Output of a DFT surrogate for real and hypothetical materials (not first-principles results)

When amorphous NbGaSe (atomic ratio Nb:Ga:Se = 43:14:43) is calculated with ML-r2SCAN with HSE06's shift (remark: a learned potential made the glass; this method failed a lab check), the estimated Tauc gap is 2.08 eV.
When the (210) NbPt6Y surface (P4/mmm) is calculated with an ML model of the study of adsorption in HSE06 (starting from r2SCAN's structures), the E_ads of CO (HSE06) is -1.73 eV.